Within ML-DFT-r2SCAN, orthorhombic VMnNiIr in Pmmm (remark: probably metallic, and in good metals electrons carry most of the heat) is found to have a minimum lattice thermal conductivity of 1.15 W/(m K).
trigonal LuAl(BO3)2 in P3 was studied in ML-DFT-r2SCAN, where its electron density of states mass equals 1.74 m_e.
orthorhombic La2IrCu3 in Pmm2 was studied in ML-DFT-r2SCAN, where its universal anisotropy index equals 1.56.
Within ML-r²SCAN+rVV10, the (110) surface plane of tetragonal Fe5Te4 in P4mm is found to have a tensile surface stress averaged over directions of 0.08 N/m.